1. amorphous In-Si-Te (39 at.% Si and 14 at.% Te, balance In): ML-r²SCAN+rVV10 (remark: a learned potential made the glass) mass per unit volume 5.40 g/cm3
2. GaS monolayer/Ru(0001): ML-r²SCAN+rVV10 ideal work of separation (unrelaxed) 1.23 J/m²
3. Ag4Cu2Rh3S3Se6 (No. 111): ML-r²SCAN ΔE_f -0.26 eV/atom
4. PdS3Sn (No. 55): ML-r²SCAN ion-clamped dielectric constant (r²SCAN) 7.52
5. Re (No. 194), dilute solid solution of titanium: ML-r²SCAN solution energy referenced to the solute's elemental chemical potential -0.52 eV
6. K2Np2S6U (No. 12): ML-r²SCAN+rVV10 hole effective mass 4.9 m_e
7. FO3PSi (No. 14), Va_F^{×}, F-rich: ML-r²SCAN+rVV10 E_form 5.74 eV
8. SmRh2Zr2 (P4/nmm), (112) surface: ML-RPBE hydrogen adsorption energy calculated with the RPBE functional -0.77 eV
9. Si0.1875Ge0.6875Sn0.125/In0.0625Ga0.9375As on GaAs(001): ML-HSE06 + spin-orbit coupling (remark: this method failed a lab check) valence-band offset (first layer minus the second layer) 0.64 eV
10. Ni (No. 194), dilute solid solution of tin: ML-r²SCAN solution energy referenced to the solute's elemental chemical potential 0.02 eV
11. K2S22Zn21 (No. 115): ML-HSE predicted bandgap 2.97 eV
12. Bi4CaSe5 (No. 87): ML-r²SCAN+rVV10 bulk modulus 54 GPa
13. Mg solute in W at 600 K: ML-r²SCAN intergranular segregation free energy -0.77 eV
14. I8K2Sr3 (No. 12): ML-HSE predicted bandgap 5.08 eV
15. bilayer TaCoTe4: ML-r²SCAN+rVV10 (remark: this method failed a lab check) work of separation W_sep 0.357 J/m²
16. InAlP (In content 56.25%)–AlGaAs (Al content 87.5%) heterointerface, pseudomorphic on InP(001): ML-HSE06 + spin-orbit coupling (remark: this method failed a lab check) valence-band offset (first layer minus the second layer) -0.23 eV